Estimated by a model fitted to DFT

We ran surrogate r2SCAN+rVV10 on tetragonal Sn(100) on bct In(101) and found that its ideal work of separation (W_sep) is 1 J m⁻².